These calculated values have been blurred a little, so none is exact

We ran approximate HSE06 on a N<sub>i</sub>-As<sub>Si</sub> pair in 4H-SiC (remark: N_i can rearrange into a lower defect) and found that its binding energy of the complex (> 0 is attractive) for As<sub>Si</sub><sup>+</sup> + N<sub>i</sub><sup>0</sup> → (As<sub>Si</sub>–N<sub>i</sub>)<sup>+</sup> is 0.09 eV.

We ran approximate HSE06 on a F<sub>O</sub>-Al<sub>Zr</sub> pair in ordered Hf<sub>0.5</sub>Zr<sub>0.5</sub>O<sub>2</sub> (Pc) (ordered alloy) and found that its binding energy of the complex (> 0 is attractive) for Al<sub>Zr</sub><sup>-</sup> + F<sub>O</sub><sup>+</sup> → (Al<sub>Zr</sub>–F<sub>O</sub>)<sup>0</sup> is 0.5 eV.

When a Pt<sub>Si</sub>-B<sub>Si</sub> pair in Si is calculated with approximate HSE06, the binding energy of the complex (> 0 is attractive) for B<sub>Si</sub><sup>-</sup> + Pt<sub>Si</sub><sup>0</sup> → (B<sub>Si</sub>–Pt<sub>Si</sub>)<sup>-</sup> is -0.12 eV.

We ran approximate HSE06 on a N<sub>O</sub>-F<sub>O</sub> pair in zircon-type HfSiO<sub>4</sub> and found that its binding energy of the complex (> 0 is attractive) for neutral defects is 4.17 eV.